Estimates, from a fitted model

Columns: ML-estimated E_g [eV]; ML-estimated Debye temperature θ_D [K]
LiInI3.9Br0.1O12 | 4.24, 236
Li2.88Na0.12CrO4 | 1.31, 495
Mn2Fe0.85Ni0.15O4 (I41/amd, tetragonal) | 1.75, 482
GaN0.78As0.22 (P63mc) | 1.70, 510
Ga0.95Al0.05N | 3.43, 634
La4.7Ce0.3As2S9Cl3 | 2.79, 264
As3BiRb4Se7 | 1.08, 151
GaP0.98Bi0.02 | 2.15, 429
Lu1.84La0.16Si2O7 | 7.11, 475
CuIn0.86Zn0.14Se2 | 1.07, 227
Mo0.69W0.31S0.5Se1.5 | 1.68, 261
NbAgS3 | 0.84, 281
Li3Zn(BO2)5 | 4.69, 545
CdCr1.85In0.15Se4 (Fd-3m) | 1.24, 228
Cd0.08Hg0.92Te | 0.16, 138
Zn0.8Cd0.2Ga2Te4 (I-4, tetragonal) | 1.67, 208